Estimates for ideal, clean interfaces

Within surrogate r²SCAN+rVV10, the Mo(110)/wolframite-type MgWO₄(1̄11) interface (remark: this method failed a lab check: a work of adhesion's change between two substrates) is found to have a work of separation of 1.8 J/m².
Within surrogate r²SCAN+rVV10, half-Heusler LiAlGe(110)/rhombohedral LaSb₅O₁₂(101̄4) is found to have a work of separation of 1.7 J/m².
Within surrogate r²SCAN+rVV10, orthorhombic Pd₃S(111)/orthorhombic CaAg(001) is found to have a work of separation of 2.7 J/m².
Within surrogate r²SCAN+rVV10, B20 PdGa(100)/C15 MgCu₂(100) is found to have a work of separation of 2.8 J/m².
the Os(0001)/SiO₂(001) (α-cristobalite type) interface was studied in surrogate r²SCAN+rVV10 (remark: this method failed a lab check: a work of adhesion's change between two substrates), where its work of separation equals 2 J/m².
La(001) on Si3N4(0001) (β-silicon nitride structure) was studied in surrogate r²SCAN+rVV10 (remark: this method failed its lab check), where its work of separation equals 2.6 J/m².
trigonal V₆C₅(0001)/hexagonal Al₅C₃N(0001) was studied in surrogate r²SCAN+rVV10 (remark: this method failed a lab check: work of separation), where its work of separation equals 2.3 J/m².
Within surrogate r²SCAN+rVV10, tetragonal Hf₃Si₂(111)/trigonal SrZn₂P₂(101̄1) (remark: this method failed a lab check: work of separation) is found to have a work of separation of 1.7 J/m².
β-W(100)/hexagonal Be(101̄0) was studied in surrogate r²SCAN+rVV10, where its work of separation equals 5 J/m².
Within surrogate r²SCAN+rVV10, tetragonal NbP(001)/L21 Co₂MnAl(110) is found to have a work of separation of 4.2 J/m².
rhombohedral Sb₂Te₃(0001)/cubic Cs₂SnCl₆(111) was studied in surrogate r²SCAN+rVV10, where its work of separation equals 0.2 J/m².
Within surrogate r²SCAN+rVV10, hexagonal Pm(0001)/tetragonal FeGa₃(101) (remark: this method failed a lab check: work of separation) is found to have a work of separation of 3 J/m².
oP₁₀-CrB₄(100)/perovskite PrScO₃(001) was studied in surrogate r²SCAN+rVV10 (remark: this method failed a lab check: work of separation), where its work of separation equals 2.3 J/m².
Within surrogate r²SCAN+rVV10, tetragonal FePt(100)/orthorhombic Ir₂Si(010) is found to have a work of separation of 4.3 J/m².
Within surrogate r²SCAN+rVV10, cubic Fe₄N(100)/α-MoGe₂(001) is found to have a work of separation of 3.9 J/m².
Within surrogate r²SCAN+rVV10, rhombohedral RbErO₂(0001)/rhombohedral CuInO₂(011̄2) is found to have a work of separation of 0.6 J/m².